Learned estimates of DFT results

ML-r2SCAN gives the amorphous SiO2/HfO2 interface modified by an oxide layer of 50 at.% Y and 50 at.% Zr on a cation basis (remark: a learned potential made the glass; this method failed a lab check; the HfO2 is largely crystalline) a threshold voltage shift ΔV_th of -0.230 V. ML-r2SCAN gives the amorphous SiO2/HfO2 interface modified by an oxide layer of 75 at.% Pm and 25 at.% Pb on a cation basis (remark: a learned potential made the glass; this method failed a lab check; the HfO2 is largely crystalline) a threshold voltage shift ΔV_th of -0.669 V. ML-r2SCAN gives the amorphous SiO2/HfO2 interface modified by an oxide layer of 50 at.% Ga and 50 at.% Na on a cation basis (remark: a learned potential made the glass; this method failed a lab check; the HfO2 is largely crystalline) a threshold voltage shift ΔV_th of -0.855 V. ML-r2SCAN gives the amorphous SiO2/HfO2 interface modified by an oxide layer of 50 at.% Nd and 50 at.% Ti on a cation basis (remark: a learned potential made the glass; this method failed a lab check; the HfO2 is largely crystalline) a threshold voltage shift ΔV_th of -0.301 V.